Estimates, from a fitted model

For each compound: ML-estimated thermal conductivity k [W/(m K)]; ML-estimated Debye characteristic temperature [K]; ML-estimated enthalpy of formation ΔH_f [eV/atom]
Ca2Ti3Cr3Sb4, 3.7 277 -0.59
Au0.596Mn0.4Sn0.964Cu0.04, 17 197 -0.15
Ba3Cr3In4S9, 0.9 228 -1.22
Ho2FeGe4O12, 2.8 411 -2.45
Sc3Ga5O12, 8 632 -2.90
Dy5LiS8, 1.4 282 -2.25
Eu3Nb2Pd10S18, 1.5 239 -0.92
RbAgI2 (I4/mcm, no. 140), 0.34 107 -1.01
MnTi2O5, 3.7 582 -3.00
Al4GeS8, 1.9 371 -1.15
Sr3CuF8, 2.1 377 -3.64
TePPbO6, 2.0 323 -1.74
Tl9Bi0.75In0.25Te6, 0.42 117 -0.29
NaH4BrO2, 1.6 266 -1.22
CdAg2GeSe4, 0.55 179 -0.35
Li2YDyF8, 4.0 397 -4.04
TlIn9SbAs3Se11, 0.75 176 -0.52
GeO1.6S0.4, 8 341 -1.63
Fe1.87Cd0.13SiO4 (Pnma, no. 62), 2.7 502 -2.19
GdBiS2O, 1.9 224 -1.81
ZnPtN1.9Se0.1 (Pna21, no. 33), 11 354 0.08
Yb2Er2Lu2Ge6O21 (C2/m, no. 12), 3.8 417 -2.90
SiS2O6, 5.5 389 -1.77
Tb2Yb2Sm2Ti6O21, 2.0 524 -3.62
ErAlH6, 4.6 508 -0.29
Li2TiSeO6, 2.8 571 -2.07
YRhSb, 10 274 -1.05
ZnBr, 3.2 158 -0.95
NdLaS3, 1.4 288 -2.41
Mg6Cr2CoGe3Se16, 1.2 243 -0.87
Cs4Te7, 0.59 119 -0.78
BH6BrO10, 1.5 283 -0.64